Neural-network predictions for possibly hypothetical materials:

Formula, Symmetry, System, Theory, Result
Ga₂ZnSiTe₃Se, P1, -, ML-r2SCAN, bulk modulus 33.7 GPa
MnInSbSe₄, I4̄, for T = 300 K, ML-r²SCAN+rVV10, isotopically pure lattice thermal conductivity 1.39 W/(m K)